A vacant F site (Va_F) in GeF4 (Fdd2, orthorhombic) was studied in ML-r2SCAN with HSE06 band edges (remark: further charges may be stable), where its (0/1−) level relative to the valence band maximum equals 5.22 eV.